Rough figures, taken from calculations and perturbed at random

approximate HSE06 predicts that the Al_Hf-In_Hf pair in monoclinic HfO2 (remark: the host may rearrange around Al_Hf–In_Hf(+1); a lower state of Al_Hf–In_Hf(+1) may be missing; the host may rearrange around Al_Hf(+1)) has a binding energy of the +1 complex of 1.57 eV. approximate HSE06 gives a nearest-neighbor pair of a missing O atom and N at an O site in HfZrO4 (Pc) (an ordered alloy) (remark: a level of N_O–v_O may be missing) a binding energy in the neutral charge state of 2.15 eV. approximate HSE06 predicts that a nearest-neighbor pair of phosphorus in place of one carbon atom and phosphorus at a carbon site in C (Fd-3m) has a pair binding energy (P_C(+1) + P_C(+1) → P_C–P_C(+2)) of -2.73 eV. approximate HSE06 predicts that Zn on the Al sublattice adjacent to the Ca-on-Al substitution in α-Al2O3 has a ε(-1/-2) − E_V of 2.2 eV. approximate HSE06 predicts that Mg on Si's site next to interstitial H in 4H-SiC has a binding energy (positive if they attract) (Mg_Si(-1) + H_i(+1) → Mg_Si–H_i(0)) of 2.19 eV. approximate HSE06 predicts that Ti migration by the interstitial mechanism in HfSiO4 (I41/amd) (zircon-type, charge +4) (remark: r2SCAN's barrier changed by +0.55 eV from the smaller supercell to the larger, so it may not be converged in the cell's size) has a migration energy (along [0 0 1]) of 1.26 eV. approximate r2SCAN gives La migration by the interstitial mechanism in GaAs (F-43m) (zinc-blende, charge +3) an activation energy for migration (in all three dimensions) of 1.15 eV. approximate HSE06 predicts that a nearest-neighbor pair of Ta replacing a Zr atom and Si at a Zr site in monoclinic ZrO2 (P21/c) has a thermodynamic +2/+1 level above the valence band of 0.35 eV.